Machine-learning estimates, not calculations

{"formula": "rhombohedral RbPrSe2(10-11)/hexagonal SrCuAs(10-10) interface", "xc": "ML-predicted r²SCAN+rVV10", "work of interfacial separation [J/m²]": 0.6}
{"formula": "Al3Sc(111)/MoSi2(110) stack", "xc": "ML-predicted r²SCAN+rVV10", "remark": "this method has passed no lab check, and failed one on pairs that react", "work of separation (WoS) [J/m²]": 2.79}
{"formula": "orthorhombic NiGe(101)/tetragonal NbP(101) interface", "xc": "ML-predicted r²SCAN+rVV10", "work of interfacial separation [J/m²]": 3.08}
{"formula": "mullite-type Bi2Al4O9(100)/perovskite LaRhO3(100) interface", "xc": "ML-predicted r²SCAN+rVV10", "work of interfacial separation [J/m²]": 0.9}
{"formula": "α2-Ti3Al(0001)/rhombohedral Bi2Se3(0001) interface", "xc": "ML-predicted r²SCAN+rVV10", "remark": "this method failed a lab check: work of separation", "work of interfacial separation [J/m²]": 2.18}
{"formula": "fcc Rh(111)/L21 Co2FeAl(111) interface", "xc": "ML-predicted r²SCAN+rVV10", "work of interfacial separation [J/m²]": 4.78}
{"formula": "Cu(001)/KBr(110) stack", "xc": "ML-predicted r²SCAN+rVV10", "remark": "this method failed a lab check: a work of adhesion's change between two substrates", "work of separation (WoS) [J/m²]": 0.49}
{"formula": "Pm-3m ScPt(110) on I4/mmm Sr2ZnN2(001)", "xc": "ML-predicted r²SCAN+rVV10", "remark": "this method failed a lab check: work of separation", "work of interfacial separation [J/m²]": 1.16}